Calculated results with some random noise added

| compound | system | method | complex binding energy for total charge -1 [eV] |
|---|---|---|---|
| bixbyite Y2O3 | Hf on Y's site next to interstitial H | approximate HSE06 | 0.36 |